Q: What does ML-HSE06 give for a silicon atom occupying a gallium lattice site in Ag$_{2}$Ga$_{2}$SeS$_{3}$ (No. 5) (remark: further charges may be stable)?
A: The transition level above valence band (+1/0) is 2.04 eV.

Task: estimate the ML-r2SCAN+rVV10 with HSE06 band edges result for a tin atom occupying an antimony lattice site in GaSb (No. 216) (remark: further charges may be stable).
Answer: transition level above valence band (+1/0) 0.01 eV

Task: estimate the ML-HSE06 result for a vacant carbon site in C$_{10}$H$_{12}$O$_{3}$N$_{2}$ (No. 1) (remark: further charges may be stable).
Answer: transition level above valence band (+1/0) 0.25 eV

Q: What does ML-r2SCAN+rVV10 with HSE06 band edges give for an yttrium atom occupying a magnesium lattice site in ordered Mg$_{0.75}$Zn$_{0.25}$Se (No. 215) (remark: further charges may be stable)?
A: The transition level above valence band (+1/0) is 3.12 eV.

Task: estimate the ML-HSE06 result for a vacant oxygen site in CaPdWO$_{6}$ (No. 149) (remark: further charges may be stable).
Answer: transition level above valence band (+1/0) 1.70 eV

Q: What does ML-r2SCAN with HSE06 band edges give for a lutetium self-interstitial in LuAl$_{3}$O$_{6}$ (No. 63) (remark: further charges may be stable)?
A: The transition level above valence band (+1/0) is 6.27 eV.

Q: What does ML-r2SCAN+rVV10 with HSE06 band edges give for an aluminum atom occupying a magnesium lattice site in MgHg$_{2}$ZnTe$_{4}$ (No. 82) (remark: further charges may be stable)?
A: The transition level above valence band (+1/0) is 1.31 eV.

Task: estimate the ML-HSE06 result for a titanium atom occupying an aluminum lattice site in Ba$_{3}$Al$_{3}$NbSi$_{2}$O$_{14}$ (No. 150) (remark: further charges may be stable).
Answer: transition level above valence band (+1/0) 4.27 eV

Q: What does ML-r2SCAN with HSE06 band edges give for a fluorine atom occupying an oxygen lattice site in SrCa$_{5}$O$_{6}$ (No. 12) (remark: further charges may be stable)?
A: The transition level above valence band (+1/0) is 5.19 eV.

Q: What does ML-r2SCAN with HSE06 band edges give for a potassium self-interstitial in K$_{2}$CaO$_{2}$ (No. 60) (remark: further charges may be stable)?
A: The transition level above valence band (+1/0) is 3.89 eV.

Q: What does ML-r2SCAN with HSE06 band edges give for Te on N's site in SrMg2N2 (P-3m1) (remark: further charges may be stable)?
A: The transition level above valence band (+1/0) is 2.98 eV.

Q: What does ML-r2SCAN with HSE06 band edges give for a molybdenum atom occupying an arsenic lattice site in orthorhombic As$_{2}$O$_{5}$ (remark: further charges may be stable)?
A: The transition level above valence band (+1/0) is 2.77 eV.